A fitted model's guesses for materials that may not exist (not calculations):

Q: What does an ML model of the study of adsorption in HSE06+D4 (starting from r²SCAN's structures) give for a (10-12)-oriented PtTe2 surface (#186)?
A: The energy change on oxygen adsorption using the HSE06 hybrid functional with Grimme's D4 dispersion is 1.68 eV.

Q: What does ML-r²SCAN+rVV10 give for defect chalcopyrite ZnIn2Te4(100) with a CsCl-type YAg(100) overlayer (remark: this method failed a lab check)?
A: The work of separation is 2.10 J m⁻².

Task: estimate the ML-r2SCAN result for a dilute Sb solute in Nb (Im-3m).
Answer: enthalpy of dissolution of the solute from its elemental form -1.06 eV

Task: estimate the ML-r2SCAN result for Sr4P6O19 (#2).
Answer: ΔE_f -2.85 eV per atom

Task: estimate the ML-HSE06 result for SrCa5S6 (#12).
Answer: optical dielectric constant 4.44

Task: estimate the ML model of a dielectric-dependent hybrid with spin–orbit coupling result for β-Al0.5In0.25Ga1.25O3/β-Al1.5In0.25Ga0.25O3 on β-AlGaO3(010) (remark: this method failed a lab check).
Answer: conduction band offset ΔE_c (positive if lower in the first layer) 0.79 eV

Task: estimate the ML-r2SCAN result for Al3Mg on amorphous SiO2 (remark: a learned potential made the glass).
Answer: unrelaxed work of separation 1.15 J m⁻²

Task: estimate the ML-r²SCAN+rVV10 with HSE06 band edges result for N_S in MoSeS (#164) (remark: further charges may be stable).
Answer: acceptor ionization energy (0/1-) 0.22 eV

Task: estimate the ML-r²SCAN+rVV10 with HSE06 band edges result for P63mc CdSe(10-10) on P21/c LaTaO4(100).
Answer: valence band offset ΔE_v (positive if lower in the substrate) 2.20 eV

Task: estimate the ML-r²SCAN+rVV10 result for Rb6Sn5I2Br4F10 (C2/c).
Answer: electron effective mass m* 0.80 m_0

Task: estimate the ML-RPBE result for the (10-13) surface of Ca2Ti5S4 (P-3m1).
Answer: ΔE_C (RPBE) 1.27 eV

Q: What does ML-r2SCAN give for KScSiO4 (#62)?
A: The electron effective mass m* is 3.2 m_0.

Q: What does ML-r2SCAN give for ScB3C3 (#189)?
A: The shear modulus is 113 GPa.

Q: What does ML-PBEsol give for Li2MgTiCu2Ba2 (#123)?
A: The K_0 is 25.3 GPa.

Q: What does an ML model of a dielectric-dependent hybrid with spin–orbit coupling give for Sr0.5Pb0.5Zr0.25Ti0.75O3/LaAl0.25Sc0.75O3 on Sr0.5Pb0.5Zr0.25Ti0.75O3(001) (remark: this method failed a lab check)?
A: The valence band offset ΔE_v (positive if lower in the second layer) is 0.89 eV.

Task: estimate the ML-r²SCAN+rVV10 result for a (201)-oriented Ba6Na15Sr4U5S30 surface (#12).
Answer: ionisation energy 3.64 eV

Task: estimate the ML-r2SCAN result for Si–Ta–Ti–O glass (23.9 at.% Si, 6.1 at.% Ta, 2.3 at.% Ti and 67.7 at.% O) (remark: a learned potential made the glass).
Answer: energy of formation (E_form) -2.94 eV per atom

Q: What does ML-r²SCAN+rVV10 with HSE06 band edges give for the rhombohedral TlBiTe2(0001)/α-GaF3(01-12) heterointerface, fit 2?
A: The valence band offset ΔE_v (positive if lower in the substrate) is 7.01 eV.

Task: estimate the ML-r2SCAN result for a dilute Ga solute in Ag (#194).
Answer: enthalpy of dissolution of the solute from its elemental form -0.06 eV

Q: What does ML-r2SCAN give for Ga–P–O glass (30.6 at.% Ga, 6.7 at.% P and 62.7 at.% O) (remark: a learned potential made the glass)?
A: The energy of formation (E_form) is -2.39 eV per atom.

Q: What does ML-r2SCAN give for the amorphous SiO2/HfO2 interface modified by an oxide layer of 75 at.% Ba and 25 at.% C on a cation basis (remark: a learned potential made the glass; this method failed a lab check; the HfO2 is largely crystalline)?
A: The ΔV_T is -1.288 V.

Q: What does ML-r2SCAN give for Li3Ge (#193)?
A: The shear modulus is 25.3 GPa.

Task: estimate the ML-r²SCAN+rVV10 with HSE06 band edges result for V_S in Hf3Sn2S8 (#55) (remark: further charges may be stable).
Answer: acceptor ionization energy (0/1-) 1.39 eV

Q: What does ML-r²SCAN+rVV10 give for Sc4GeAsS2 (P2/m)?
A: The K_0 is 95 GPa.

Q: What does ML-RPBE give for the (100) surface of Sb5Se8 (F-43m)?
A: The CO adsorption energy (RPBE) is -0.03 eV.

Q: What does ML-r²SCAN+rVV10 give for In–Al–Sn–Ga–O glass (20.3 at.% In, 9.4 at.% Al, 4.7 at.% Sn, 4.7 at.% Ga and 60.9 at.% O) (remark: a learned potential made the glass)?
A: The formation energy relative to the pure elements is -2.13 eV per atom.

Q: What does ML-r²SCAN+rVV10 give for Zr–Si–Y–La–O glass (22.9 at.% Zr, 5.8 at.% Si, 3.1 at.% Y, 2.4 at.% La and 65.8 at.% O) (remark: a learned potential made the glass)?
A: The modulus of elasticity is 119 GPa.

Q: What does ML-r2SCAN give for NaPu3SnS7 (#173) (at 300 K)?
A: The phonon thermal conductivity of the isotopically pure crystal is 1.23 W/(m·K).

Q: What does ML-r2SCAN give for the (001) surface of RbLi2Be2F7 (P21/c)?
A: The specific surface energy is 0.32 J m⁻².

Task: estimate the ML-r²SCAN+rVV10 result for CoScTe (Pnma).
Answer: shear modulus 56 GPa

Task: estimate the ML-r²SCAN+rVV10 result for bilayer black P (remark: this method failed a lab check).
Answer: work of separation 0.374 J m⁻²

Task: estimate the ML-r²SCAN+rVV10 with HSE06 band edges result for Pm-3m TmMg(110) on Pnma LaBO3(100), fit 4 (remark: this method failed a lab check; 4f levels left out).
Answer: electron injection barrier 1.60 eV